{"formula": "C16H20MgN14Ge2", "sg": "No. 2", "xc": "ML-DFT-HSE06", "estimated VBM–CBM gap [eV]": 5.31}
{"formula": "CsTlTe2O6", "sg": "No. 7", "xc": "ML-DFT-HSE06", "estimated VBM–CBM gap [eV]": 3.32}
{"formula": "Al2ZnLi2O5", "sg": "No. 8", "xc": "ML-DFT-HSE06", "estimated VBM–CBM gap [eV]": 5.02}
{"formula": "K5PO5", "sg": "C2/c", "xc": "ML-DFT-HSE06", "estimated VBM–CBM gap [eV]": 3.65}
{"formula": "Mn2ZrS4", "sg": "P4122", "xc": "ML-DFT-HSE06", "estimated VBM–CBM gap [eV]": 1.27}
{"formula": "Zr2Sc2C3", "sg": "No. 12", "xc": "ML-DFT-HSE06", "estimated VBM–CBM gap [eV]": 0.00}
{"formula": "C5H10N10O2", "sg": "P-1", "xc": "ML-DFT-HSE06", "estimated VBM–CBM gap [eV]": 3.98}
{"formula": "Ta2SrLi2O7", "sg": "No. 2", "xc": "ML-DFT-HSE06", "estimated VBM–CBM gap [eV]": 4.50}
{"formula": "ZnBeTeSe", "sg": "No. 9", "xc": "ML-GW (G₀W₀@r2SCAN)", "estimated VBM–CBM gap [eV]": 3.44}
{"formula": "BiSb3C8N8H20F24", "sg": "No. 1", "xc": "ML-DFT-HSE06", "estimated VBM–CBM gap [eV]": 5.12}
{"formula": "InSr2AsO6", "sg": "No. 14", "xc": "ML-DFT-HSE06", "estimated VBM–CBM gap [eV]": 3.06}
{"formula": "Pt3NiCaO8", "sg": "No. 166", "xc": "ML-DFT-HSE06", "estimated VBM–CBM gap [eV]": 3.43}